Formula	Symmetry	Method	Density of states at the Fermi level [per eV per atom]
Nd-Mg-Sn compound NdMgSn	P-62m	ML-r2SCAN meta-GGA	0.29